Compound	Symmetry	Case	Theory	Remark	Result
bcc Ta	-	dilute Mo dopant	ML-DFT-r2SCAN	-	heat of solution from its element -0.34 eV
(001) Ni3(LaO3)2 surface	Pnnm	from the bulk band edges	ML-DFT-HSE06	-	ionization potential 5.34 eV
Cs3Tl4Zn3In4Br17	Cm	-	ML-r2SCAN+rVV10	-	hole mass 1.65 m_e
P-4m2 InGaSb2(100) [zincblende (110)] on Fd-3m C(100)	-	-	ML-r2SCAN+rVV10	this method failed a lab check	work of separation 2.47 J/m²